Estimates, from a fitted model

# ML-estimated linear coefficient of thermal expansion [ppm/°C]
AlAs0.95P0.05, 4.4
Mg2Sb, 22.4
Zr5Al2.8Si0.2 [P6_3/mcm], 10.1
Re0.48W0.52C, 4.6
Ir0.88Mo0.12 [Fm-3m], 6.5
CsPF6 (caesium hexafluorophosphate), 34.7
HgS2 [Pa-3], 14.6
K2PtO2, 22.0